We used a machine-learned model to estimate what the named method would give for every value below; these are not calculations or measurements. Some random noise has been added.

In this work, the segregation energy (final minus initial energy as the dopant leaves the semiconductor interior for the best interface site) for interstitial Zr at the junction of YB2 (relaxed from COD 1510853) and Si(111) (remark: an idealized interface) at the ML-estimated r2SCAN level is -0.9 eV.
Note that the ML-estimated r2SCAN energy of segregation (dopant at the optimal interface site minus dopant in the semiconductor) for an interface between Gd3Si5 (AlB2 type with ordered vacancies) and SiGe(001) containing P at a site normally held by Si (remark: an idealized interface) is -1.9 eV.
For the segregation energy (dopant energy at the best interface site minus that inside the semiconductor) for one Be atom in place of a host Si atom at an interface site in the ErSb/SiGe(110) stack (remark: an idealized interface), the ML-estimated r2SCAN value is -0.8 eV.
In this work, the segregation energy for one Mg atom in place of a host Ge atom where amorphous SiO2 meets Ge(001) (remark: an idealized interface; a learned potential made the glass) at the ML-estimated r2SCAN level is -2.8 eV.
Note on the amorphous Lu2O3/Ge(001) heterointerface hosting Te on the Ge sublattice (remark: an idealized interface; a learned potential made the glass): interface segregation energy (lowest-energy interface site minus semiconductor bulk site) with ML-estimated r2SCAN is -0.5 eV.
The ML-estimated r2SCAN dopant segregation energy (positive if the dopant prefers the semiconductor interior to every interface site) for a single Se atom replacing Si at the Si(111) face beneath a layer of NbPt2 (remark: an idealized interface) is -1.8 eV.
What does ML-estimated r2SCAN give for the solute segregation energy (energy with the dopant at its preferred interface site less that with it in the semiconductor) of interstitial Mn at the interface between MoIr and SiGe(001) (remark: an idealized interface)? -2.3 eV.
For a system consisting of an extra Fe atom between lattice sites where V5Si3 meets SiGe(110) (remark: an idealized interface), the ML-estimated r2SCAN best-site segregation energy is -2.50 eV.
The value we adopt for the ML-estimated r2SCAN segregation energy (best interface site versus semiconductor bulk, negative values favour pile-up) of vanadium at an interstitial site at the interface that Si(110) forms with Au (remark: an idealized interface) is about -1.7 eV.
The table lists the ML-estimated r2SCAN interfacial segregation energy (energy at the preferred interface site, taking the semiconductor interior as zero) for an interstitial Cl atom at the interface of YGe on Si(110) (remark: an idealized interface) as -3.2 eV.
What does ML-estimated r2SCAN give for the interfacial segregation energy of one Ge atom in place of a host Si atom placed at the PdGe (MnP type)-on-Si(111) interface (remark: an idealized interface)? -0.21 eV.
The ML-estimated r2SCAN interface segregation energy (referenced to the dopant inside the semiconductor, negative if the best interface site attracts it) for substitutional Sn at the buried interface of V5Si3-covered SiGe(110) (remark: an idealized interface) is about -0.5 eV.
Method: ML-estimated r2SCAN; property: segregation energy (dopant energy at the best interface site minus that inside the semiconductor); structure: Cr at an interstitial site placed at the PtGe2 (CaCl2 type)-on-Si(001) interface (remark: an idealized interface); value: -1.4 eV.
System: a substitutional S atom placed at the PdSi-on-Ge(111) interface (remark: an idealized interface); functional: ML-estimated r2SCAN; energy of segregation (dopant at the optimal interface site minus dopant in the semiconductor): -2.30 eV.
